Estimated by a model fitted to DFT

## monoclinic HfO2, first-neighbour pair formed by a single Ti atom replacing Hf and the Ni_i defect
estimated HSE06 results
energy gain upon Ti_Hf(0) + Ni_i(+1) → Ti_Hf–Ni_i(+1): 0.41 eV